Surrogate-model predictions for real and hypothetical materials (not first-principles results):

We ran ML-r2SCAN+rVV10 on Ba₂TiS₄ [#62] and found that its mean phonon frequency is 182 cm-1. We ran ML-DFT (r2SCAN) on benitoite-type BaSnSi₃O₉ and found that its mean phonon frequency is 477 cm-1. When Sr₃NbO₅ [#123] is calculated with ML-DFT (r2SCAN), the mean phonon frequency is 268 cm-1. When rubidium tetrachlorogallate (RbGaCl₄) [#52] is calculated with ML-r2SCAN+rVV10, the mean phonon frequency is 154 cm-1. When Al₃GaP₄ [#215] is calculated with ML-DFT (r2SCAN), the mean phonon frequency is 293 cm-1. We ran ML-r2SCAN+rVV10 on Tl₂Al₂W₃MoO₁₆ [#156] and found that its mean phonon frequency is 389 cm-1. When Mg₂ZnO₃ [#36] is calculated with ML-DFT (r2SCAN), the mean phonon frequency is 376 cm-1. We ran ML-r2SCAN+rVV10 on C₃TlH₉ [#166] and found that its mean phonon frequency is 1122 cm-1. We ran ML-r2SCAN+rVV10 on Ag2Al2TeS3 [C2] and found that its mean phonon frequency is 205 cm-1. When NbRuP [#156] is calculated with ML-DFT (r2SCAN), the mean phonon frequency is 236 cm-1. When Nd₃MnInS₇ [#173] is calculated with ML-DFT (r2SCAN), the mean phonon frequency is 180 cm-1. We ran ML-DFT (r2SCAN) on YPtAl [Pnma] and found that its mean phonon frequency is 162 cm-1. When Ga₄GeS₄ [#205] is calculated with ML-DFT (r2SCAN), the mean phonon frequency is 216 cm-1. We ran ML-DFT (r2SCAN) on Ge₃LuN₄ [#221] and found that its mean phonon frequency is 307 cm-1. When titanium pyroarsenate (TiAs₂O₇) [#15] is calculated with ML-DFT (r2SCAN), the mean phonon frequency is 427 cm-1. We ran ML-r2SCAN+rVV10 on MnSiS₄ [#36] and found that its mean phonon frequency is 277 cm-1. When Li₁₄Cd₂O₉ [#147] is calculated with ML-DFT (r2SCAN), the mean phonon frequency is 390 cm-1. When Ti₃ZrN₄ [#5] is calculated with ML-DFT (r2SCAN), the mean phonon frequency is 375 cm-1. When nitrogen (N) [#227] is calculated with ML-DFT (r2SCAN), the mean phonon frequency is 659 cm-1. When BiSc₃Te₆ [#12] is calculated with ML-r2SCAN+rVV10, the mean phonon frequency is 118 cm-1. When LaY₃Cr₄O₁₂ [#204] is calculated with ML-r2SCAN+U, the mean phonon frequency is 365 cm-1. When Ca₂MgZnSb₄ [#167] is calculated with ML-r2SCAN+rVV10, the mean phonon frequency is 127 cm-1. When Ag₂FeSnS₄ [#31] is calculated with ML-r2SCAN+rVV10, the mean phonon frequency is 179 cm-1. We ran ML-DFT (r2SCAN) on In₆SbF₁₂ [#41] and found that its mean phonon frequency is 181 cm-1.